Within ML-r²SCAN, a-(MgO)₀.₆₃₁(TiO₂)₀.₂₄₆(Ta₂O₅)₀.₀₇(SiO₂)₀.₀₅₃ (remark: a learned potential made the glass) is found to have a formation energy of -2.95 eV/atom.
Within ML-r²SCAN, a-(SiO₂)₀.₈₈₃(Ta₂O₅)₀.₁₁₇ (remark: a learned potential made the glass) is found to have a formation energy of -2.93 eV/atom.
Within ML-r2SCAN+D3, a-Ge₂₀Si₉Sb₂₇Se₄₀S₄ (at.%) (remark: a learned potential made the glass) is found to have a formation energy of -0.14 eV/atom.
Within ML-r²SCAN, amorphous Si73Y27 oxynitride with 7% N (remark: a learned potential made the glass) is found to have a formation energy of -2.99 eV/atom.
Within ML-r2SCAN+D3, a-Si₈Sb₁₈Te₁₀Se₆₄ (at.%) (remark: a learned potential made the glass) is found to have a formation energy of -0.14 eV/atom.
Within ML-r²SCAN, a-Si–Ti–O (21 at.% Si, 12.3 at.% Ti and 66.7 at.% O) (remark: a learned potential made the glass) is found to have a formation energy of -2.94 eV/atom.
Within ML-r²SCAN, a-Si₀.₅₆Al₀.₄₄O₀.₉₂₇N₀.₅₆₈ (remark: a learned potential made the glass) is found to have a formation energy of -2.21 eV/atom.
amorphous Ge31S38N31 was studied in ML-r2SCAN+D3 (remark: a learned potential made the glass), where its formation energy equals -0.52 eV/atom.
Within ML-r2SCAN+D3, a-Ge₇As₂₃Sb₁₂Se₄₂S₁₆ (at.%) (remark: a learned potential made the glass) is found to have a formation energy of -0.11 eV/atom.
a-Si₀.₆₆Mg₀.₂₁Sr₀.₁₃O₀.₉₃₆N₀.₄₈₂ was studied in ML-r²SCAN (remark: a learned potential made the glass), where its formation energy equals -2.30 eV/atom.
amorphous Si80Y15Ti5 oxynitride with 16% N was studied in ML-r²SCAN (remark: a learned potential made the glass), where its formation energy equals -2.71 eV/atom.
a-Si₀.₅₅Al₀.₄Ti₀.₀₅O₁.₃₅₄N₀.₂₉₇ was studied in ML-r²SCAN (remark: a learned potential made the glass), where its formation energy equals -2.61 eV/atom.
a-Ga₁₇Ge₈S₇₅ (at.%) was studied in ML-r2SCAN+D3 (remark: a learned potential made the glass), where its formation energy equals -0.27 eV/atom.
Within ML-r²SCAN, a-Ge₀.₇₉Sc₀.₂₁O₁.₀₂₈N₀.₅₇₈ (remark: a learned potential made the glass) is found to have a formation energy of -1.76 eV/atom.
a-Ga₉Ge₂₉Si₁₃Se₄₉ (at.%) was studied in ML-r2SCAN+D3 (remark: a learned potential made the glass), where its formation energy equals -0.20 eV/atom.
Within ML-r2SCAN+D3, amorphous Ge21As16Se63 (remark: a learned potential made the glass) is found to have a formation energy of -0.12 eV/atom.
Within ML-r2SCAN+D3, a-Ge₁₃Si₁₃Se₇₄ (at.%) (remark: a learned potential made the glass) is found to have a formation energy of -0.21 eV/atom.
Within ML-r2SCAN+D3, a-Ge₂₀Sb₂₅Se₅₅ (at.%) (remark: a learned potential made the glass) is found to have a formation energy of -0.14 eV/atom.
amorphous Sb16Ge19Ga7Te58 was studied in ML-r2SCAN+D3 (remark: a learned potential made the glass), where its formation energy equals -0.02 eV/atom.
a-(Ga₂O₃)₀.₉₆(Al₂O₃)₀.₀₄ was studied in ML-r²SCAN (remark: a learned potential made the glass), where its formation energy equals -2.27 eV/atom.
amorphous Ge16Sb37Si9As25S13 was studied in ML-r2SCAN+D3 (remark: a learned potential made the glass), where its formation energy equals -0.01 eV/atom.
a-Al₀.₆₈Si₀.₂₁Ta₀.₁₁O₁.₅₆₅N₀.₁ was studied in ML-r²SCAN (remark: a learned potential made the glass), where its formation energy equals -2.92 eV/atom.
a-(SiO₂)₀.₇₅(Al₂O₃)₀.₂(La₂O₃)₀.₀₅ was studied in ML-r²SCAN (remark: a learned potential made the glass), where its formation energy equals -3.04 eV/atom.
amorphous Mg50Al34Ge16 oxide was studied in ML-r²SCAN (remark: a learned potential made the glass), where its formation energy equals -2.80 eV/atom.
a-Ge₁₂S₈₈ (at.%) was studied in ML-r2SCAN+D3 (remark: a learned potential made the glass), where its formation energy equals -0.06 eV/atom.
Within ML-r²SCAN, a-Si₀.₅₅Al₀.₄₅O₁.₅₇N₀.₁₃₇ (remark: a learned potential made the glass) is found to have a formation energy of -2.81 eV/atom.
Within ML-r²SCAN, a-(SiO₂)₀.₉₀₇(TiO₂)₀.₀₆₂(Sc₂O₃)₀.₀₃₁ (remark: a learned potential made the glass) is found to have a formation energy of -2.97 eV/atom.
a-(MgO)₀.₅₃₇(Al₂O₃)₀.₂₅(SiO₂)₀.₂₁₂ was studied in ML-r²SCAN (remark: a learned potential made the glass), where its formation energy equals -2.99 eV/atom.
Within ML-r²SCAN, amorphous Si53La44Ti3 oxynitride with 10% N (remark: a learned potential made the glass) is found to have a formation energy of -3.13 eV/atom.
a-Ga₁₂Se₈₈ (at.%) was studied in ML-r2SCAN+D3 (remark: a learned potential made the glass), where its formation energy equals -0.09 eV/atom.
Within ML-r²SCAN, a-(La₂O₃)₀.₄₂(Sc₂O₃)₀.₁₆₈(SiO₂)₀.₃₁₉(Al₂O₃)₀.₀₉₂ (remark: a learned potential made the glass) is found to have a formation energy of -3.47 eV/atom.
Within ML-r2SCAN+D3, a-Sc₁₅Se₈₅ (at.%) (remark: a learned potential made the glass) is found to have a formation energy of -0.27 eV/atom.